Predictions of a model fitted to DFT for materials that may not exist (not first-principles results)

Calculations on a dilute solid solution of lanthanum in copper (Cu) with ML-r²SCAN yield a heat of solution from its element of 2.32 eV.
Calculations on a dilute solid solution of arsenic in hexagonal lanthanum (La) (space group P63/mmc) with ML-r²SCAN yield a heat of solution from its element of -2.36 eV.